These calculated values have been blurred a little, so none is exact

Task: estimate the approximate HSE06 result for a fluorine atom at an interstitial site beside aluminum in place of one hafnium atom in monoclinic HfO2 (remark: Al_Hf–F_i can rearrange into a lower defect; F_i can rearrange into a lower defect).
Answer: complex binding energy, Al_Hf(-1) + F_i(-1) → Al_Hf–F_i(-2) -0.1 eV

Task: estimate the approximate HSE06 result for a complex of chlorine replacing an oxygen atom and a Nb_Zr substitution in monoclinic ZrO2 (remark: the host may rearrange around Cl_O(+3)).
Answer: association energy for Cl_O(+3) + Nb_Zr(+1) → Cl_O–Nb_Zr(+4) -0.64 eV

Task: estimate the approximate HSE06 result for an As atom occupying a N site next to In at a Ga site in wurtzite GaN.
Answer: complex binding energy with E_F at mid-gap -0.11 eV

Q: What does approximate HSE06 give for the nearest-neighbour configuration of the N monovacancy and substitutional Si on the B site in cubic BN (remark: v_N can rearrange into a lower defect)?
A: The binding energy (positive if they attract) (Si_B(+1) + v_N(+1) → Si_B–v_N(+2)) is 1.01 eV.

Q: What does approximate HSE06 give for S on the C sublattice adjacent to one B atom in place of a host C atom in diamond (C)?
A: The binding energy of the neutral pair is 5.58 eV.

Q: What does approximate HSE06 give for a complex of the C_Si substitutional defect and one O atom in place of a host C atom at nearest-neighbour separation in 3C-SiC?
A: The binding energy (positive if they attract) (C_Si(0) + O_C(+1) → C_Si–O_C(+1)) is 2.21 eV.

Task: estimate the approximate HSE06 result for Ga substituting for Ge paired with Sb in place of one Ge atom in diamond-cubic Ge.
Answer: neutral-state association energy 0.91 eV

Task: estimate the approximate HSE06 result for Cu on Zn's site next to a vacancy of Zn in wurtzite ZnO (space group P63mc).
Answer: binding energy with pair and constituents neutral 0.56 eV

Task: estimate the approximate HSE06 result for the Ca_Al-Cu_i pair in α-Al2O3 (space group R-3c).
Answer: energy gain upon Ca_Al(-1) + Cu_i(+1) → Ca_Al–Cu_i(0) 0.45 eV

Task: estimate the approximate HSE06 result for a complex of Al at a La site and a Zr atom occupying a La site in A-La2O3.
Answer: binding energy for E_F pinned at the conduction band's bottom 0.25 eV

Q: What does approximate HSE06 give for the Ca_Ga substitutional defect in the first coordination shell of substitutional Li on the Ga site in beta-Ga2O3 (space group C2/m)?
A: The charge-neutral pair binding energy is 1.77 eV.

Q: What does approximate HSE06 give for one Si atom in place of a host In atom paired with a vacancy left by a missing In atom at nearest-neighbour distance in CuAu-I ordered InGaAs2 (space group P-4m2) (an ordered alloy) (remark: v_In can rearrange into a lower defect)?
A: The binding energy (positive if they attract) (Si_In(+1) + v_In(-1) → Si_In–v_In(0)) is 0.07 eV.

Task: estimate the approximate HSE06 result for lanthanum replacing a zirconium atom paired with a H_i interstitial in zircon, ZrSiO4.
Answer: binding energy (Fermi level at the host's own trapped electron's level) 0.21 eV

Task: estimate the approximate HSE06 result for the Mg_Zn substitutional defect in the first coordination shell of one Zn atom in place of a host Ga atom in crystalline InGaZnO4, with Ga and Zn ordered in rows.
Answer: binding energy with pair and constituents neutral -0.1 eV

Q: What does approximate HSE06 give for Bi on Si's site next to Sb on Si's site in diamond cubic Si (space group Fd-3m)?
A: The pair binding energy for a Fermi level at the valence band's top is -0.11 eV.

Q: What does approximate HSE06 give for the nearest-neighbour pair of substitutional La on the Hf site and Ta substituting for Hf in HfZrO4 (space group Pc) (an ordered alloy)?
A: The reaction energy gain for La_Hf(-1) + Ta_Hf(-1) → La_Hf–Ta_Hf(-2) is 0.44 eV.

Q: What does approximate HSE06 give for B on Al's site next to interstitial N in wurtzite AlN?
A: The energy released by the reaction B_Al(+1) + N_i(+2) → B_Al–N_i(+3) is 1.73 eV.

Q: What does approximate HSE06 give for a missing In atom beside a Cd atom occupying an In site in zinc-blende InP (space group F-43m) (remark: Cd_In–v_In can rearrange into a lower defect; v_In can rearrange into a lower defect)?
A: The charge-conserving binding energy for Cd_In(-1) + v_In(-2) → Cd_In–v_In(-3) is -0.59 eV.

Task: estimate the approximate HSE06 result for the As_Ga-Si_Ga pair in zinc-blende GaAs (space group F-43m).
Answer: binding energy (positive if they attract) (As_Ga(0) + Si_Ga(+1) → As_Ga–Si_Ga(+1)) -0.13 eV

Task: estimate the approximate HSE06 result for C on S's site next to N on S's site in bulk 2H-MoS2.
Answer: binding energy (positive if they attract) (C_S(0) + N_S(-1) → C_S–N_S(-1)) 1.28 eV

Q: What does approximate HSE06 give for Ga on Cd's site next to P on Te's site in zinc-blende CdTe?
A: The binding energy (positive if they attract) (Ga_Cd(+1) + P_Te(-1) → Ga_Cd–P_Te(0)) is 0.47 eV.

Q: What does approximate HSE06 give for one F atom in an interstitial position immediately neighbouring an empty Ca lattice site in cubic CaF2 (remark: the host may rearrange around v_Ca–F_i(+1); the host may rearrange around v_Ca(+1); a lower state of v_Ca(+1) may be missing)?
A: The pair binding energy (v_Ca(+1) + F_i(0) → v_Ca–F_i(+1)) is 0.59 eV.

Q: What does approximate HSE06 give for Al on Si's site next to Hf on Si's site in α-quartz SiO2?
A: The binding energy in the neutral charge state is 0.04 eV.

Q: What does approximate HSE06 give for the nearest-neighbour pair of Hf occupying one In site and one F atom in an interstitial position in bixbyite In2O3 (remark: Hf_In–F_i can rearrange into a lower defect; F_i can rearrange into a lower defect)?
A: The pair binding energy for a Fermi level at the conduction band's bottom is 1.02 eV.